Estimated by a model fitted to DFT

- α-Al2O3, Fe_Al-O_Al complex: surrogate HSE06 pair binding energy (Fe_Al(-1) + O_Al(-2) → Fe_Al–O_Al(-3)) 0.64 eV